Machine-learning estimates, not calculations

Within ML-HSE06, Ti replacing a C atom paired with interstitial Cu in 4H-SiC is found to have a binding energy (Fermi level at the valence band's top) of 0.05 eV.

Within surrogate HSE06, Ga on Hf's site next to Zn on Zr's site in Hf0.5Zr0.5O2 in hafnia's polar orthorhombic form, with Hf and Zr in alternate (001) planes is found to have a binding energy at E_F = the conduction band's bottom of -0.64 eV.

Within ML-predicted HSE06, a Ca atom occupying a Sn site paired with a H_i interstitial in rutile SnO2 (remark: shallow levels aren't counted) is found to have a thermodynamic +1/0 level above the valence band of 0.59 eV.

Within ML-estimated HSE06, a complex of the C interstitial and O on the C sublattice at nearest-neighbour separation in C (Fd-3m) (remark: shallow levels aren't counted) is found to have a position of the 0/-1 level above the VBM of 3.72 eV.

Within ML-r2SCAN, substitutional C on the Zn sublattice diffusing with a Zn vacancy, q = 0 in zinc-blende ZnTe is found to have a migration barrier of 2.25 eV.

Within ML-HSE06, the Li_B-O_N pair in bulk hexagonal BN (remark: shallow levels aren't counted) is found to have a ε(+1/0) − E_V of 0.66 eV.

Within surrogate HSE06, a single Na interstitial and C at a site normally held by O side by side in monoclinic HfO2 is found to have a binding energy associated with C_O(+4) + Na_i(+1) → C_O–Na_i(+5) of -0.5 eV.

The Nb_Ga-Cu_i pair in wurtzite GaN was studied in ML-HSE06 (remark: shallow levels aren't counted), where its E_C − ε(+1/0) equals 0.27 eV.

Within surrogate HSE06, Cr at an interstitial site as a nearest neighbour of a vacancy left by a missing W atom in 2H-WS2 is found to have a binding energy (positive if they attract) (v_W(-1) + Cr_i(+1) → v_W–Cr_i(0)) of 2.96 eV.

Within ML-HSE06, a K interstitial beside a Be atom at an interstitial site in α-quartz SiO2 is found to have a complex binding energy for total charge -1 of 0.64 eV.

Within surrogate HSE06, a titanium atom occupying a silicon site paired with a nitrogen atom at an interstitial site in diamond cubic Si (Fd-3m) is found to have a defect-pair binding energy for Ti_Si(0) + N_i(+1) → Ti_Si–N_i(+1) of 0.74 eV.

The Ge_Zr-Cr_i complex in monoclinic ZrO2 was studied in ML-predicted HSE06, where its defect-pair binding energy for Ge_Zr(-2) + Cr_i(+1) → Ge_Zr–Cr_i(-1) equals 1.23 eV.